These calculated values have been blurred a little, so none is exact.

We report the approximate HSE06 migration barrier along [0 0 1] for migration of the antimony interstitial in zirconium(IV) silicate (ZrSiO4) (I41/amd, zircon-type, charge state +3) as about 1.80 eV.
For the E_rel (lowest found at r = 3.96 Å, q = -2, zero at the nearest pair) of a nearest-neighbor V(O)–V(Zr) pair in monoclinic zirconium(IV) oxide (P21/c), approximate r²SCAN yields about 1.49 eV.
The approximate r²SCAN value of the monovacancy formation energy for W migration by the vacancy mechanism in Nb (Im-3m, bcc, on Nb's site, paired with a vacancy of Nb) is about 2.97 eV.
The (0/−1) CTL below the CBM for a nearest-neighbor F(O)–V(O) pair in cubic yttrium sesquioxide (Ia-3) (remark: F_O–v_O(-1) has rearranged away from the named sites), according to approximate HSE06, is 0.7 eV.
Using approximate r²SCAN, we find that the upper limit on E_mig for 3D diffusion for migration of the bromine interstitial in germanium(IV) oxide (GeO2) (P3121, α-quartz, charge state -1) is about 0.9 eV.
Applied to a nearest-neighbor C(O)–Zr(In) pair in bixbyite diindium trioxide (Ia-3) (remark: the host may rearrange around C_O–Zr_In(+5); C_O–Zr_In(+5) may not be converged), approximate r²SCAN gives the metastable (+5/+4) CTL above the VBM as about 1.34 eV.
Checked the approximate r²SCAN segregation energy at the most favourable site for silicon in tantalum at 650 K and got -1.6 eV.
Note that the approximate r²SCAN E_rel (lowest found at r = 4.4 Å, q = +2, zero at the nearest pair) for P on C's site next to vanadium (V, which isn't a vacancy) on Si's site in 4H-SiC (P63mc) is 0.35 eV.
In approximate r²SCAN+rVV10 with HSE06 band edges, the conduction-band edge of ZrO2 above that of MgGeN2 associated with Fm-3m ZrO2(110) on Pna21 MgGeN2(010) is about -0.7 eV.
We report the approximate HSE06 E_mig within the (1 0 0) plane for migration of the phosphorus interstitial in hafnium(IV) oxide (HfO2) (P21/c, monoclinic, charge state +5) as 2.7 eV.
Here the (+1/0) CTL above the VBM for N(O) in alpha-quartz silicon(IV) oxide (P3221) is given by approximate PBE0 as about 1.55 eV.
Next is Ti migration by the interstitial mechanism in YF3 (Pnma, orthorhombic, charge +4), where approximate r²SCAN puts the upper limit on E_mig for 3D diffusion at about 1.5 eV.
The entry for the Al0.9375Ga0.0625P0.4375Sb0.5625/Cd0.5Mg0.5S0.9375Te0.0625 interface (substrate: InP(110)) records the approximate HSE06 + SOC valence-band edge of Al0.9375Ga0.0625P0.4375Sb0.5625 above that of Cd0.5Mg0.5S0.9375Te0.0625 as 1.5 eV.
Going by approximate HSE06, the metastable (−1/−2) CTL above the VBM for a nearest-neighbor F(O)–F(O) pair in wurtzite beryllium monoxide (P63mc) should be 8.63 eV.
As for interstitial Cl at the Si0.75Ge0.25/Si(110) interface (1.19×10¹⁴/cm²) (remark: the alloy is an ordered stand-in), the E(impurity at interface) − E(impurity in bulk Si) with approximate HSE06 comes out at about -0.03 eV.
This section concerns Cl migration by the interstitial mechanism in Si (Fd-3m, diamond-cubic, charge +1) (remark: The program warned of excitonic_instability at the lowest form or on the highest hop, so an electronic state may not be the lowest; At the highest saddle the closed shell isn't the lowest electronic state), whose migration barrier in all three dimensions in approximate r²SCAN is about 2.3 eV.
The predicted (+3/+1) CTL below the CBM for V(N) in hexagonal gallium mononitride, using approximate HSE06, is 2.88 eV.
